{"formula": "LiIn2Al3S8", "sg": "R3m", "xc": "ML-r2SCAN+rVV10 and PBEsol+U", "highest LO frequency of the IR-active modes [cm-1]": 482}
{"formula": "Ba9LuS16Sn2Y", "sg": "P2_12_12_1", "xc": "ML-r2SCAN and r2SCAN+rVV10", "highest LO frequency of the IR-active modes [cm-1]": 370}
{"formula": "MoPoS4", "sg": "Cmm2", "xc": "ML-r2SCAN+rVV10 and r2SCAN", "highest LO frequency of the IR-active modes [cm-1]": 423}
{"formula": "GeMnV", "sg": "F-43m", "xc": "ML-DFT-r2SCAN", "highest LO frequency of the IR-active modes [cm-1]": 323}
{"formula": "Mg3Mn2O8Sr", "sg": "P4mm", "xc": "ML-r2SCAN+U and HSE06", "highest LO frequency of the IR-active modes [cm-1]": 788}
{"formula": "Ac3Co2NaO9", "sg": "Aea2", "xc": "ML-r2SCAN+U and HSE06", "highest LO frequency of the IR-active modes [cm-1]": 725}
{"formula": "As2InLuS8", "sg": "P222", "xc": "ML-r2SCAN and r2SCAN+rVV10", "highest LO frequency of the IR-active modes [cm-1]": 456}
{"formula": "AgSH", "sg": "C2/c", "xc": "ML-r2SCAN+rVV10 and r2SCAN", "highest LO frequency of the IR-active modes [cm-1]": 2689}
{"formula": "N2Rb2Tb6Te7", "sg": "C2/m", "xc": "ML-r2SCAN+rVV10 and r2SCAN", "highest LO frequency of the IR-active modes [cm-1]": 566}
{"formula": "FInMoTe3", "sg": "P3m1", "xc": "ML-r2SCAN+rVV10 and HSE06", "highest LO frequency of the IR-active modes [cm-1]": 376}
{"formula": "MgCa2Se3", "sg": "Cmc21", "xc": "ML-DFT-r2SCAN", "highest LO frequency of the IR-active modes [cm-1]": 334}
{"formula": "Ca2ZnSi2O7", "sg": "P21/c", "xc": "ML-DFT-r2SCAN", "highest LO frequency of the IR-active modes [cm-1]": 1085}
{"formula": "Sr2YRuO6", "sg": "P21", "xc": "ML-DFT-r2SCAN", "highest LO frequency of the IR-active modes [cm-1]": 731}
{"formula": "Ca4Sb2Se", "sg": "I-42d", "xc": "ML-r2SCAN+rVV10 and r2SCAN", "highest LO frequency of the IR-active modes [cm-1]": 234}
{"formula": "GeS3SeZr", "sg": "Cmc2_1", "xc": "ML-r2SCAN+rVV10 and r2SCAN", "highest LO frequency of the IR-active modes [cm-1]": 442}
{"formula": "C15H15NO", "sg": "P21", "xc": "ML-DFT-r2SCAN", "highest LO frequency of the IR-active modes [cm-1]": 3358}
{"formula": "CaMnP2Se6", "sg": "R3", "xc": "ML-r2SCAN+rVV10 and r2SCAN", "highest LO frequency of the IR-active modes [cm-1]": 468}
{"formula": "K2O9Te4", "sg": "P2_1/c", "xc": "ML-DFT-r2SCAN", "highest LO frequency of the IR-active modes [cm-1]": 797}
{"formula": "Cs2O4PRb", "sg": "Imm2", "xc": "ML-DFT-r2SCAN", "highest LO frequency of the IR-active modes [cm-1]": 1030}
{"formula": "CaCd2MgSe6", "sg": "R3", "xc": "ML-r2SCAN+rVV10 and r2SCAN", "highest LO frequency of the IR-active modes [cm-1]": 273}
{"formula": "HoLiTe2", "sg": "R-3m", "xc": "ML-r2SCAN and r2SCAN+rVV10", "highest LO frequency of the IR-active modes [cm-1]": 251}
{"formula": "Rb2S4SbY", "sg": "R-3m", "xc": "ML-r2SCAN+rVV10 and r2SCAN", "highest LO frequency of the IR-active modes [cm-1]": 301}
{"formula": "Ca2NiTeO6", "sg": "I4/m", "xc": "ML-r2SCAN+U and HSE06", "highest LO frequency of the IR-active modes [cm-1]": 758}
{"formula": "BeAl10O16", "sg": "R3m", "xc": "ML-DFT-r2SCAN", "highest LO frequency of the IR-active modes [cm-1]": 991}
{"formula": "calcium metaphosphate", "sg": "C2/c", "xc": "ML-DFT-r2SCAN", "highest LO frequency of the IR-active modes [cm-1]": 1336}
{"formula": "ordered CdSe0.2S0.8", "sg": "Cmc2_1", "xc": "ML-r2SCAN and r2SCAN+rVV10", "highest LO frequency of the IR-active modes [cm-1]": 303}
{"formula": "AlBBaSe6Sr", "sg": "P1", "xc": "ML-r2SCAN and r2SCAN+rVV10", "highest LO frequency of the IR-active modes [cm-1]": 700}
{"formula": "AgFN8Si4Sr4", "sg": "P4nc", "xc": "ML-DFT-r2SCAN", "highest LO frequency of the IR-active modes [cm-1]": 1067}
{"formula": "AlLaSc2Se6", "sg": "R-3m", "xc": "ML-r2SCAN+rVV10 and r2SCAN", "highest LO frequency of the IR-active modes [cm-1]": 378}
{"formula": "C12H14Cl2O5S", "sg": "P-1", "xc": "ML-DFT-r2SCAN", "highest LO frequency of the IR-active modes [cm-1]": 3358}
{"formula": "O6PtSnSr2", "sg": "I4/m", "xc": "ML-DFT-r2SCAN", "highest LO frequency of the IR-active modes [cm-1]": 724}
{"formula": "Bi2Cl9Rb3", "sg": "P-3m1", "xc": "ML-r2SCAN+rVV10 and r2SCAN", "highest LO frequency of the IR-active modes [cm-1]": 285}